Q: What does ML-r2SCAN+rVV10 with HSE06 band edges give for Pbca HfO2(010) on I-42d CdSnP2(100)?
A: The hole barrier from HfO2 into CdSnP2 is -3.48 eV.

Task: estimate the ML-r2SCAN+rVV10 with HSE06 band edges result for Fm-3m PbS (100) on I-42d CuAlSe2 (101), lattice match 2.
Answer: hole barrier from PbS into CuAlSe2 0.39 eV